Approximate values from a learned model (not first-principles results):

When the (0001) face of VFe6Ge6 (space group P6/mmm) is calculated with ML-r2SCAN meta-GGA, the tensile surface stress averaged over directions is 2.86 N/m.
We ran ML-r2SCAN meta-GGA on the (0 0 1) face of NaVO3 (space group P21/c) and found that its tensile surface stress averaged over directions is 0.20 N/m.
When the (0 0 1) face of KAg3S2 (space group C2/m) is calculated with ML-r2SCAN+rVV10, the tensile surface stress averaged over directions is -0.05 N/m.
We ran ML-r2SCAN+rVV10 on the (1 0 0) face of Pb3PSb2 (space group C2/m) and found that its tensile surface stress averaged over directions is 0.44 N/m.
When the (2 0 -1) face of Na3MnSc2Se6 (space group C2/m) is calculated with ML-r2SCAN meta-GGA, the tensile surface stress averaged over directions is 0.56 N/m.
When the (10-10) face of Li4Zr2PaMo3Se9 (space group P63/m) is calculated with ML-r2SCAN meta-GGA, the tensile surface stress averaged over directions is 0.44 N/m.
When the (0 0 1) face of LaCoZn2 (space group Cmcm) is calculated with ML-r2SCAN meta-GGA, the tensile surface stress averaged over directions is 0.76 N/m.
We ran ML-r2SCAN meta-GGA on the (1 1 0) face of FeCu3AgGe2S7 (space group P-4b2) and found that its tensile surface stress averaged over directions is 0.27 N/m.
We ran ML-r2SCAN+rVV10 on the (10-14) face of KEuS2 (space group R-3m) and found that its tensile surface stress averaged over directions is 0.54 N/m.
When the (1 0 0) face of Sr2GaBiP (space group P21/m) is calculated with ML-r2SCAN+rVV10, the tensile surface stress averaged over directions is 0.31 N/m.
When the (116) surface of TiMnRuGe (space group I-4m2) is calculated with ML-r2SCAN meta-GGA, the tensile surface stress averaged over directions is 2.50 N/m.
We ran ML-r2SCAN meta-GGA on the (2 1 0) face of CaGaO(BO3) (space group Pnma) and found that its tensile surface stress averaged over directions is 0.91 N/m.